ML estimates for real and hypothetical materials (not simulated directly)

Calculations on W(110) bonded to berlinite-type GaPO4(01−12) with ML-r²SCAN+rVV10 (remark: this method failed a lab check) yield an adhesion energy Wad (capped at twice the metal's surface energy) of 1.83 J m⁻². With ML-r²SCAN shifted to the HSE06 gap, we obtain for AlVO4 (C2/m) a refractive index at a wavelength of 589 nm of 2.25. With ML-r²SCAN+rVV10, we obtain for HfTiSe6 (Pm) an E_coh (SOC) of 4.41 eV atom⁻¹. Calculations on AgInTeSe (Cc) with ML-r²SCAN+rVV10 and r²SCAN yield a Froehlich coupling parameter of the electron polaron of 0.149. With ML-r2SCAN, we obtain for PdCu2Zn3 (P4/mmm) a product of resistivity and electron mean free path along the least favourable axis of 9.8 ×10⁻¹⁶ Ω m². Calculations on Mg3Zn2In4 (C2/m) with ML-r2SCAN yield an Im ε_inter at ħω = 0.75 eV of 82. With ML-r²SCAN+rVV10 shifted to the HSE06 gap, we obtain for K2Y3Te4HS2 (R3m) a long-wavelength refractive index of 2.48. With ML-r2SCAN, we obtain for ZrIn9AsS11 (P4/nmm) a transverse acoustic velocity of 2.27 km/s. Calculations on Sn3GeAs4H4O20 (Cm) with ML-r²SCAN shifted to the HSE06 gap yield a long-wavelength refractive index of 1.73. With an ML model of an independent-particle absorption spectrum (r²SCAN+rVV10, shifted to HSE06's gap), we obtain for InAsHI (P3m1) a refractive index at a wavelength of 589 nm of 2.87. Calculations on RhSbTe (Pca2_1) with ML-r²SCAN shifted to the HSE06 gap yield a theoretical maximum power conversion efficiency of a 0.5 μm thick solar cell from direct absorption of 15.6 %. Calculations on HfMg2Ti3Ni4Pd4 (P4/mmm) with ML-r2SCAN yield a magnetisation μ0M of 0.028 T.